Calculated results with some random noise added

## silicon, Sb substituting for Si and C at a site normally held by Si on neighbouring sites
approximate HSE06 results
binding energy of the neutral pair: 0.74 eV

## wurtzite AlN in P63mc, vacancy on the Al site beside Ca substituting for Al
approximate HSE06 results
remark: the host may rearrange around Ca_Al–v_Al(-1); Ca_Al–v_Al can rearrange into a lower defect; v_Al can rearrange into a lower defect
association energy for Ca_Al(-1) + v_Al(0) → Ca_Al–v_Al(-1): 0.3 eV

## ferroelectric orthorhombic HfO2, complex of a Sc_Hf substitution and Ta in place of one Hf atom
approximate HSE06 results
remark: some electrons of Sc_Hf–Ta_Hf(-6) may be the host's own; Sc_Hf–Ta_Hf(-6) may not be converged; some electrons of Ta_Hf(-5) may be the host's own; Ta_Hf(-5) may not be converged
pair binding energy (Sc_Hf(-1) + Ta_Hf(-5) → Sc_Hf–Ta_Hf(-6)): -1.09 eV

## bixbyite Y2O3, Si on Y's site next to a vacancy of O
approximate HSE06 results
binding energy (positive if they attract) (Fermi level at the host's own trapped hole's level): 0.29 eV